Estimates for ideal, clean interfaces

{"formula": "cubic hafnium dodecaboride (100) on a rhombohedral antimony telluride (0001) substrate", "xc": "estimated r2SCAN+rVV10", "remark": "this method failed a lab check: work of separation", "work of separation [J/m²]": 0.79}
{"formula": "P63/mcm Ti5Si3(10-10) on Amm2 BaTiO3(100)", "xc": "estimated r2SCAN+rVV10", "remark": "this method failed a lab check: work of separation", "work of separation [J/m²]": 3.41}
{"formula": "hexagonal titanium diboride (0001) on a rhombohedral lanthanum aluminate (10-11) substrate", "xc": "estimated r2SCAN+rVV10", "remark": "this method failed a lab check: work of separation", "work of separation [J/m²]": 2.11}
{"formula": "P63/mmc Be(0001) on Fm-3m Ac(110)", "xc": "estimated r2SCAN+rVV10", "work of separation [J/m²]": 2.02}
{"formula": "tetragonal Nb4O5(100) on a hexagonal cobalt(0001) substrate", "xc": "estimated r2SCAN+rVV10", "work of separation [J/m²]": 3.28}
{"formula": "B2 HoMg(100) on a Heusler Co2FeSi(110) substrate", "xc": "estimated r2SCAN+rVV10", "work of separation [J/m²]": 3.09}
{"formula": "monoclinic gallium oxide (100) on a cubic ruthenium monosilicide (100) substrate", "xc": "estimated r2SCAN+rVV10", "work of separation [J/m²]": 0.91}
{"formula": "fcc nickel(110) on an α-V2C(110) substrate", "xc": "estimated r2SCAN+rVV10", "work of separation [J/m²]": 5.03}
{"formula": "cubic Sc3InN(111) on a rhombohedral PtTe(0001) substrate", "xc": "estimated r2SCAN+rVV10", "work of separation [J/m²]": 1.84}
{"formula": "R-3m MgB9N(0001) on P-3m1 SrMg2Sb2(0001)", "xc": "estimated r2SCAN+rVV10", "work of separation [J/m²]": 0.94}
{"formula": "hexagonal ruthenium(0001) on a β-BeO2H2(101) substrate", "xc": "estimated r2SCAN+rVV10", "remark": "this method failed a lab check: work of separation", "work of separation [J/m²]": 0.64}
{"formula": "cubic Ta3Al2C(100) on a perovskite Ti3AlC(111) substrate", "xc": "estimated r2SCAN+rVV10", "work of separation [J/m²]": 4.3}
{"formula": "fcc copper(111) on an α-Ti3AlC2(0001) substrate", "xc": "estimated r2SCAN+rVV10", "work of separation [J/m²]": 4.2}
{"formula": "cubic BaMoO3(111) on a fcc palladium(100) substrate", "xc": "estimated r2SCAN+rVV10", "work of separation [J/m²]": 3.4}
{"formula": "antifluorite diiridium phosphide (111) on a rock-salt magnesium oxide (100) substrate", "xc": "estimated r2SCAN+rVV10", "remark": "this method failed a lab check: work of separation", "work of separation [J/m²]": 0.77}
{"formula": "strontium(001)–rock salt-type sodium chloride (001) interface", "xc": "estimated r2SCAN+rVV10", "remark": "this method failed a lab check: a work of adhesion's change between two substrates", "work of separation [J/m²]": 0.2}